glassy Sb45S11Ge4Te40 was studied in ML-r²SCAN+rVV10 (remark: a learned potential made the glass), where its E_form equals 0.0 eV/atom.
HgCdS2 (space group No. 62) (temperature: 300) was studied in ML-r²SCAN+rVV10, where its isotope-pure κ_ph at T = 300 K, averaged over directions (BTE, r2SCAN) equals 0.8 W/(m K).
VPd3 on InGaP2(001) was studied in ML-r²SCAN with HSE06 band edges (remark: this method failed a lab check), where its n-type barrier height equals 0.9 eV.
Within ML-r2SCAN, melt-quenched amorphous Mo43W23Y34 (remark: a learned potential made the glass; the modulus is about 15% above a fully relaxed glass's) is found to have an E of 80 GPa.
Within ML-r2SCAN, Hf6Sc2Ga3Ag (space group No. 166) is found to have an estimated VBM–CBM gap of 0.0 eV.
Within ML-r2SCAN, NaTiNbSe4 (11-2) (space group No. 8) is found to have a work function φ of 4.6 eV.
Within ML-r²SCAN+rVV10, I-4 Zr3Te(101) on P-3m1 BaMg2P2(0001) (remark: this method failed a lab check) is found to have an interfacial work of separation of 1.7 J/m^2.
VBe2 (space group No. 227) was studied in ML-r2SCAN, where its G equals 147 GPa.
Within ML-r²SCAN+rVV10, Ag3SiS4 (010) (space group No. 31) is found to have a work function φ of 6.0 eV.
Within ML-r²SCAN+rVV10 on a learned potential's paths, H migration by the vacancy mechanism in Al(SeH)Se (space group Pca21) (charge: 1, path: the easiest) is found to have an activation energy for migration of 0.6 eV.
Within ML-r2SCAN, FrRb2F3 (space group No. 71) is found to have an estimated VBM–CBM gap of 5.7 eV.
YCu5 on ZnO(000-1) was studied in ML-r2SCAN, where its interfacial energy equals -2.3 J/m^2.
TaZn6CrIn4N10 (space group No. 2) was studied in ML-r2SCAN, where its bulk elastic modulus equals 130 GPa.
RbNa2Ag3As2 (space group No. 166) (temperature: 300) was studied in ML-r2SCAN, where its isotope-pure κ_ph at T = 300 K, averaged over directions (BTE, r2SCAN) equals 1.0 W/(m K).
CuTiTeO5 (space group No. 2) was studied in ML-HSE06, where its estimated VBM–CBM gap equals 3.0 eV.
Within ML-HSE06 + spin-orbit coupling, GaAs0.5P0.5/Al0.75Ga0.25As on AlP(001) (remark: this method failed a lab check) is found to have a ΔE_c (Al0.75Ga0.25As relative to GaAs0.5P0.5) of -0.4 eV.